tetragonal Sn₃MnS₅ (I4/mcm) | ML-r²SCAN+rVV10 | constant-volume specific heat capacity at 298 K: 0.362 J g⁻¹ K⁻¹
Bi4CaTe7 (P-3m1), at 300 K | ML-r²SCAN+rVV10 | frequency at 90% cumulative lattice thermal conductivity: 77 cm⁻¹
tetragonal Sc₄RuCo₃ (P4/mmm) | ML-r2SCAN | shear sound velocity: 3.29 km/s
interface of Ge₀.₆₂₅Si₀.₃₇₅ with Si₀.₂₁₈₇₅Ge₀.₆₈₇₅Sn₀.₀₉₃₇₅ on a (001) Ge substrate | ML-HSE06 with spin–orbit coupling | estimated band gap Eg of Si₀.₂₁₈₇₅Ge₀.₆₈₇₅Sn₀.₀₉₃₇₅: 0.74 eV
Fm3̄m PtIn₂(111)/P2₁/m TiS₃(001) contact | ML-r²SCAN+rVV10 with HSE06 band edges (remark: this method failed a lab check) | hole barrier height: 0.77 eV
LuCr2O6 (P-1) | ML-r²SCAN+U and HSE06 | integrated IR intensity (strongest peak): 1845 km/mol
LiHoF4 (P63mc) | ML-r²SCAN shifted to the HSE06 gap | lowest photon energy with direct absorption coefficient α_dir ≥ 10 μm⁻¹: 10.31 eV
tetragonal CaPdCuGa₂ (I4̄m2) | ML-r2SCAN | stiffness matrix element C11: 107 GPa
MgTePtGa (P4/mmm) | ML-r2SCAN | abs. cross section per particle volume (small sphere in water, 700–1350 nm): 8.10 μm²/μm³
SrCo(PO4)2 (P-1) | ML-r²SCAN+U | ΔE to next VB (same spin): 0.041 eV
orthorhombic Ti₇Pt (Immm) | ML-r2SCAN | stiffness matrix element C11: 192 GPa
trigonal Sc₄ZnCo₆Pd₃ (P3m1) | ML-r2SCAN | imaginary part of the interband dielectric function at 5 eV: 7.87